Estimates from a network trained on simulations for real and hypothetical materials

With an ML model of a dielectric-dependent hybrid + spin-orbit coupling, we obtain for β-Al0.75In0.5Ga0.75O3/β-Al1.5In0.25Ga0.25O3 on β-Ga2O3(010) (remark: this method failed a lab check) an electron barrier from the first layer into the second of 1.0 eV.